Machine-learning estimates, not calculations

When the C_Hf-H_i complex in monoclinic HfO2 (P21/c) is calculated with surrogate HSE06, the binding energy (positive if they attract) (Fermi level at the host's own trapped hole's level) is 0.59 eV.